Bi2Al4O9(100) on silicon diselenide (100); ML-r²SCAN+rVV10 with HSE06 band edges; valence offset (film less substrate): 0.66 eV
Mn5(AsO4)3Cl (space group P63/m); ML-r²SCAN+U+rVV10; bulk modulus: 94 GPa
VCoSi/Ga2AsSb(001) metal-semiconductor junction; ML-r²SCAN; interface energy: 1.72 J/m²
GeMo2N4 (space group Aem2), (120) face; ML-r²SCAN; adsorption energy of H2O by r2SCAN: -1.14 eV
Cr2Cu5F14 (space group P63/mmc); ML-r²SCAN+U; plasma frequency: 0.51 eV
GaAs1−xPx (x = 0.4375)/InxGa1−xP (x = 0.375) interface on ZnSe(001); ML-HSE06 + spin-orbit coupling (remark: this method failed a lab check); hole barrier from the first layer into the second: 0.31 eV
Sr2MgAsN (space group Cmc21), at 300 K; ML-r²SCAN; isotopically pure lattice thermal conductivity: 3.8 W/(m K)
Lu5B9O21 (space group P2/c), (010) face, from the bulk band edges; ML-r²SCAN; ionization energy: 7.27 eV
CdGa2Se2 (space group R-3m), (0001) face; ML-RPBE; adsorption energy of C by RPBE: 4.80 eV
ZnSr2CaSe4 (space group P2/m); ML-r²SCAN+rVV10; hole mass: 0.84 m_e
aluminum(111) with a zirconium silicate (100) overlayer, fit 4; ML-r²SCAN+rVV10 (remark: this method failed a lab check); work of separation: 1.13 J/m²
PtTlAu (space group C2/c); ML-r²SCAN; plasma frequency: 4.94 eV
TlIn7Te3P2S13 (space group P-1); ML-r²SCAN+rVV10; mean electron mass: 0.69 m_e
NaPb2InCl6 (space group Pmn21); ML-r²SCAN+rVV10; hole mass: 1.10 m_e
Ho2In3Mo5O20 (space group P2/c); ML-r²SCAN+rVV10; bulk modulus: 142 GPa
Li2SeO4 (space group P4122); ML-r²SCAN; static permittivity: 7.0
K2Au3Te3 (space group P63/mcm), (11-22) face; ML-r²SCAN; surface energy: 0.20 J/m2
Rb2Ag4S3 (space group C2/m), La on Ag's site; ML-r²SCAN with HSE06 band edges (remark: further charges may be stable); transition level above valence band (+1/0): 0.87 eV
La2Mg6In9Bi (space group P-3m1); ML-r²SCAN, quasi-harmonic to first order; mean linear thermal expansion at 300 K by r2SCAN: 19.0 10⁻⁶/K
Sc2Ti2O7 (space group Fd-3m), Sc vacancy diffusion, ion charge: 3, path: the easiest; ML-HSE06 on a learned potential's paths; migration barrier: 1.68 eV
amorphous Ta75Si25 oxide; ML-r²SCAN (remark: a learned potential made the glass); static dielectric constant: 13.2
Ba3B10TiO20 (space group C2); ML-r²SCAN, quasi-harmonic to first order; mean linear thermal expansion at 300 K by r2SCAN: 6.8 10⁻⁶/K
Na9CeSi4S12 (space group C2), missing S atom (v_S); ML-HSE (remark: further charges may be stable); transition level above valence band (0/-1): 2.87 eV
AgAlSe2 (space group Pna21), Y atom occupying an Ag lattice site (Y_Ag), in the growth regime where the defect forms most readily; ML-r²SCAN with HSE06 band edges (remark: further charges may be stable); formation energy with Fermi level in mid gap: 1.94 eV
KCeTiO4 (space group P4/nmm); ML-r²SCAN+U; shear modulus: 46.6 GPa
glassy gallium-germanium-silicon-tellurium (13 at.% Ga, 28 at.% Ge, 27 at.% Si and 32 at.% Te); ML-r²SCAN (remark: a learned potential made the glass); static dielectric constant: 19.0
glassy Ge28.7Mg13.5Al2.7O15.4N39.7; ML-r²SCAN+rVV10 (remark: a learned potential made the glass); formation energy: -1.05 eV/atom
amorphous Sr38Si34La28 oxynitride with 39% N; an ML model of a learned potential; density: 4.57 g/cm³
glassy germanium-silicon-arsenic-selenium (47 at.% Ge, 20 at.% Si, 11 at.% As and 22 at.% Se); ML-r²SCAN+rVV10 (remark: a learned potential made the glass); Young's modulus: 59 GPa
In0.1875Al0.75Ga0.0625As/Si1−xGex (x = 0.375) interface on Ge(110); ML-HSE06 + spin-orbit coupling (remark: this method failed a lab check); electron barrier from the first layer into the second: -0.28 eV
Ca3NiIn3Ga2 (space group R-3m); ML-r²SCAN; plasma frequency: 3.94 eV
Cs2Zn2Se3 (space group C2/c); ML-HSE; predicted band gap: 2.83 eV